Estimated by a model fitted to DFT

{"compound": "alpha-SnO", "space_group": "P4/nmm", "system": "nearest-neighbor pair of a V_O vacancy and Ge on the Sn site", "method": "ML-predicted HSE06", "binding energy for E_F pinned at the conduction band's bottom [eV]": 0.13}
{"compound": "germanium", "system": "Ca_Ge-In_Ge complex", "method": "surrogate HSE06", "binding energy in the neutral charge state [eV]": 0.84}